To the reader: each result here is what a machine-learned model estimates the named functional would give, not a calculation or measurement. Some random noise has been added.

Q: What is the surrogate HSE06 neutral-pair binding energy (positive when the pair is more stable than its separate neutral parts) for Hf0.5Zr0.5O2 in hafnia's polar orthorhombic form, with Hf and Zr in alternate (001) planes with a vacancy left by a missing Zr atom sitting right next to the F-on-O substitution? A: 4.7 eV.
For the segregation energy (final minus initial energy as the dopant leaves the semiconductor interior for the best interface site) for the P-on-Si substitution placed at the Yb3Ge5 (AlB2 type with ordered vacancies)-on-Si(111) interface (remark: an idealized interface), the surrogate r2SCAN value is -1.1 eV.
For La-ended La2SiO5(010) (X1 oxyorthosilicate structure) coated with Fe(110), with 6.5e14 H atoms per square centimetre at the boundary (remark: this method failed a lab check: a work of adhesion's change between two substrates), surrogate r2SCAN+rVV10 gives the work of separation (relaxed, with the impurity staying on whichever surface gives the lower energy) as about 1.2 J/m².
When a vacancy whose nearest neighbours include three S and one P in Si is treated with surrogate HSE06, the total binding energy (energy released on assembling the neutral cluster from isolated neutral defects) is 10.2 eV.
For an extra Ag atom between lattice sites immediately neighbouring Ta at an interstitial site in SiGe (F-43m), we find the surrogate HSE06 neutral binding energy (referenced to the two isolated neutral defects, positive if pairing is favoured) to be 0.6 eV.
What does surrogate r2SCAN give for the relaxed work of adhesion of Pt(001) deposited over an amount of S equivalent to 0.20 ML on HfSiO4(100) (zircon structure) (remark: not checked against measurements)? 0.10 J/m².
Entry for Ta(110) on AlF3(10-10) (rhombohedral trifluoride structure) with 6.7 Cr atoms per square nanometre where the two meet (remark: not checked against measurements): surrogate r2SCAN work of separation (relaxed, with the impurity staying on whichever surface gives the lower energy) = 0.78 J/m².
For interstitial Fe trapped by a vacant site bordered by one In in substitutional positions in Si, the incremental binding energy (separate cluster and interstitial minus the combined complex, all neutral) at the surrogate HSE06 level of theory is 2.4 eV.
Turning to a vacancy left by a missing Ge atom and Y occupying one Ge site on neighbouring sites in SiGe (F-43m), the surrogate HSE06 neutral binding energy (referenced to the two isolated neutral defects, positive if pairing is favoured) amounts to 3.4 eV.
The surrogate r2SCAN functional places the best-site segregation energy (interface minus semiconductor interior) for Bi on a host lattice site at an interface site in the Mo/Si(001) stack (remark: an idealized interface) at -0.6 eV.
